# ML estimates for real and hypothetical materials

According to ML-r²SCAN, Zr4TaB6 [Cmmm] has a reflectivity at 650 nm of 48.6 %.
According to ML-r²SCAN, Al₂Pd₃Ti [Pmm2] has an unscreened Drude ħω_p of 3.96 eV.
According to ML-r2SCAN+rVV10, CsAg3Br4 [I-42m] has a hole eff. mass (c direction) of 1.86 m₀.
According to ML-r2SCAN with spin–orbit coupling, Br₅Rb₃Tl₂ [Fdd2] has a spin-splitting energy ΔE (CB) of 31.4 meV.
At the ML-r²SCAN level, Ti2FeIr2PdGa2 [P-4m2] shows an inverse volume compressibility of 195 GPa.
According to ML-r2SCAN with HSE06 band edges, V on Nb's site in Nb2O5 [C2/c] (in the growth that favours it most) (remark: further charges may be stable) has a formation energy (charge -1, Fermi level at VBM) of 3.35 eV.
According to ML-r²SCAN, SrNi8Al4 [I4/mmm] has a root-mean-square Fermi velocity of 3.08 ×10⁵ m/s.
At the ML-r²SCAN level, NbZn4Fe6Ir7 [Pm] shows a solar energy absorption of an opaque layer of 41.5 %.
At the ML-r2SCAN+rVV10 level, AsGaO₆Ti [Pc] (calculated at 300 K) shows an isochoric volumetric heat capacity of 3.02 MJ/(m³ K).
At the ML-r2SCAN+U level, Cu3Ge4O10(OH)2 [P-1] (at 300 K) shows a frequency below which phonons contribute 50% of κL of 57.8 cm-1.
At the ML-r²SCAN level, AuCu₆Ga₃LaW₂ [P1] shows a V/N of 15.6 Å3/atom.
According to ML-HSE06, CuInMnTe₃ [Cm] has a clamped-ion polarisability of 30.6 Å³ per formula unit.